Values estimated by a neural network.

When a bilayer of TiS2O8 is calculated with ML-r²SCAN+rVV10 (remark: this method failed a lab check), the work of separation is 0.288 J/m².